Formula & Method & Shortest distance across [Å] \\
\hline
SrHg (110)/CuGaO2 (01-12) interface & ML-r²SCAN+rVV10 & 2.52 \\
FeF2 (001)/hexagonal CdSe (10-10) interface & ML-r²SCAN+rVV10 & 2.37 \\
PtSi (011)/Lu2O3 (100) interface & ML-r²SCAN+rVV10 & 1.62 \\
NdCd (110)/Cu3Al (021) interface & ML-r²SCAN+rVV10 & 2.61 \\
ZrN (100)/SnO (001) interface & ML-r²SCAN+rVV10 & 3.19 \\
P42/mnm SnO2(110) on Pnma GdScO3(110) & ML-r²SCAN+rVV10 & 2.01 \\
WTe2 (001)/YPt2 (111) interface & ML-r²SCAN+rVV10 & 2.60 \\
Zr3GeO8 (001)/BaAu2O4 (112) interface & ML-r²SCAN+rVV10 & 1.98 \\
Fd-3m MgAl2O4(100) on P42/mnm GeO2(100) & ML-r²SCAN+rVV10 & 1.80 \\
Fm-3m Tl2PtCl6(111) on P-3m1 SnS2(0001) & ML-r²SCAN+rVV10 & 3.45 \\
Ta5B6 (010)/MoB2 (10-14) interface & ML-r²SCAN+rVV10 & 1.75 \\
Fe3Al2Si4 (010)/TiO2 (100) (P4_2/mnm) interface & ML-r²SCAN+rVV10 & 1.71 \\
AgBr (100)/Zn2SnO4 (010) [spinel (110)] interface & ML-r²SCAN+rVV10 & 2.26 \\
Pnma Na2S5(110) on Pnma Ca3AsN(001), fit 2 & ML-r²SCAN+rVV10 & 2.27 \\
P-3m1 PtTe2(0001) on I4/mmm Bi2O2Se(112) & ML-r²SCAN+rVV10 & 3.22 \\
MgCu2 (100)/InNbO4 (010) interface & ML-r²SCAN+rVV10 & 1.96 \\